Task: estimate the ML-r2SCAN result for an isolated O impurity in platinum.
Answer: heat of solution ΔH_sol from the pure element 1.28 eV

Task: estimate the ML-r2SCAN result for an isolated Mn impurity in indium metal (I4/mmm, tetragonal).
Answer: heat of solution ΔH_sol from the pure element 0.41 eV

Q: What does ML-r2SCAN give for an isolated Si impurity in fcc elemental gallium?
A: The heat of solution ΔH_sol from the pure element is 0.77 eV.

Task: estimate the ML-r2SCAN+rVV10 result for the dilute N_C defect in carbon (P6_3/mmc, hexagonal).
Answer: heat of solution ΔH_sol from the pure element 1.02 eV